Estimated by a model fitted to DFT

HfSi2(001) with a LaNi2(100) overlayer
functional: ML-predicted r²SCAN+rVV10
work of separation: 3.08 J m-2

P3121 BaZnO2(01-12) on Cmce Ba2PdF6(100)
functional: ML-predicted r²SCAN+rVV10
work of separation: 1.18 J m-2

YOF(01-12) with a Ta5Si3(211) overlayer
functional: ML-predicted r²SCAN+rVV10
remark: this method failed a lab check: work of separation
work of separation: 1.49 J m-2

cubic BN(110) with a Nb3B4(001) overlayer
functional: ML-predicted r²SCAN+rVV10
remark: this method failed a lab check: work of separation
work of separation: 2.54 J m-2

ScAlN2(010) [wurtzite (10-10)] with a SrCaSi(001) overlayer
functional: ML-predicted r²SCAN+rVV10
work of separation: 1.27 J m-2

AlN(10-10) with a CaTi2O4(001) overlayer
functional: ML-predicted r²SCAN+rVV10
remark: this method failed a lab check: work of separation
work of separation: 3.14 J m-2

Ag(110) with a Ti4O5(100) overlayer
functional: ML-predicted r²SCAN+rVV10
work of separation: 1.51 J m-2

InBi(001) with a LaSn3(100) overlayer
functional: ML-predicted r²SCAN+rVV10
work of separation: 0.95 J m-2

Ti-terminated Ti2AlN(0001) covered by Hf(0001)
functional: ML-predicted r²SCAN+rVV10
remark: this method has passed no lab check, and failed one on pairs that react
work of separation: 4.43 J m-2

NiMnSb(100) with a V8N(100) overlayer
functional: ML-predicted r²SCAN+rVV10
work of separation: 4.18 J m-2

P63mc InN(11-20) on P63/mmc WS2(0001)
functional: ML-predicted r²SCAN+rVV10
work of separation: 0.43 J m-2

InTe(111) with a VP(10-10) overlayer
functional: ML-predicted r²SCAN+rVV10
work of separation: 1.1 J m-2